Surrogate-model predictions

Formula, Space group, System, Functional, Remark, Result
θ-Al2O3, -, first-neighbour pair formed by Be at a site normally held by Al and Nb occupying one Al site, surrogate HSE06, shallow levels aren't counted, CBM-referenced depth of ε(+2/+1) 6.55 eV
monoclinic ZrO2, P21/c, "extra, interstitial Cr atom paired with an extra, interstitial Na atom", surrogate HSE06, shallow levels aren't counted, ε(0/-1) measured down from the conduction band edge 0.23 eV
β-Si3N4, -, germanium on the silicon site next to interstitial chromium, surrogate HSE06, shallow levels aren't counted, transition level below conduction band (+1/0) 2.48 eV
rutile GeO2, -, Cl atom occupying an O site next to interstitial N, ML-HSE06, shallow levels aren't counted, transition level below conduction band (+4/+3) 3.36 eV
wurtzite ZnO, -, substitutional In on the Zn site directly beside a single Ga atom replacing O, ML-estimated HSE06, shallow levels aren't counted, ε(+2/0) measured down from the conduction band edge 1.33 eV
"hafnon, HfSiO4", -, Ga_Si-V_Si complex, estimated HSE06, shallow levels aren't counted, E_C − ε(-1/-2) 4.63 eV
"crystalline InGaZnO4, with Ga and Zn ordered in rows", -, complex of Lu at a site normally held by Zn and Li on the Zn sublattice at nearest-neighbour separation, ML-estimated HSE06, shallow levels aren't counted, distance of the +1/0 level below the conduction band 2.72 eV
cassiterite (SnO2), -, Si on the Sn site paired with Ta on the Sn site, ML-HSE06, shallow levels aren't counted, transition level below conduction band (+2/+1) 2.63 eV
wurtzite GaN, P63mc, complex of Al substituting for Ga and a Mn interstitial, ML-predicted HSE06, shallow levels aren't counted, energy of the +3/+2 transition below the conduction band bottom 2.59 eV
tungstenite (WS2), P63/mmc, Mg on W's site next to Mg on W's site, surrogate HSE06, shallow levels aren't counted, 0/-1 transition level relative to the CBM (downward) 1.02 eV
monoclinic HfO2, -, B on Hf's site next to interstitial H, surrogate HSE06, shallow levels aren't counted, E_C − ε(+2/+1) 5.25 eV
4H-SiC, -, arsenic in place of one silicon atom paired with sulfur at a carbon site, ML-predicted HSE06, shallow levels aren't counted, +2/+1 level below the conduction band minimum 1.62 eV